Estimates, from a fitted model

# ML-estimated bandgap [eV]; ML-estimated thermal conductivity κ [W/(cm K)]; ML-estimated Debye temperature [kelvins]; ML-estimated formation enthalpy [eV atom⁻¹]
CuBr0.06Cl1.94: 2.25 0.0178 177 -0.74
Ge4TeS0.24Se2.76: 0.82 0.0074 213 -0.25
BS4Ta: 2.03 0.0492 280 -0.82
Sr8.007Ge2.043Bi7.749Nb0.2Se24: 0.72 0.00454 191 -1.05
CeSbS2Br1.84O0.16: 1.86 0.0063 184 -1.50
B2Cs3O12P3: 7.23 0.0171 349 -2.65
ScYZn3O6: 3.94 0.081 466 -2.77
BaHgTe2: 1.08 0.00486 145 -1.09
CsMnNdSe3: 1.92 0.0089 168 -1.62
Pnma CsPbCl1.3Br1.7: 2.58 0.00307 130 -1.52
CsAlO2N5: 4.87 0.0200 279 -0.84
FeIn2S3.58Se0.42: 1.31 0.0206 252 -0.69
Sr1.78La0.22FeBiO6: 1.82 0.0239 397 -2.24
Rb1.54Cu1.6Ti6.4O16: 2.07 0.0220 485 -2.87
ClCoCs7Se5: 1.76 0.0055 123 -1.34
FMg5O12V3: 3.79 0.0390 606 -2.87
Cl5Pb2Rb: 4.35 0.00472 147 -1.50
Bi2ClInO4: 2.40 0.0206 280 -1.51
Sr2Ni0.36Zn0.64TeO6: 3.92 0.0188 388 -2.29
Ba2TlTaO6: 3.07 0.0249 357 -2.75
I2O7: 3.11 0.056 275 -0.14
In3S6Y: 1.27 0.0126 276 -1.14
Cl3Co: 2.27 0.0189 228 -0.87
tetragonal Cs2TiAg1.96Cu0.04S4 (P42/mcm): 2.41 0.0068 194 -1.13